Cu with In in solid solution (500 K) was studied in ML-r2SCAN meta-GGA, where its grain-boundary segregation free energy ΔG_seg equals -0.56 eV.